Predictions of a model fitted to DFT for real and hypothetical materials (not calculations):

At the ML-r²SCAN level, an isolated Sn impurity in manganese metal (Mn) in P4132, #213 shows a solution enthalpy referenced to the pure solute element of -0.1 eV.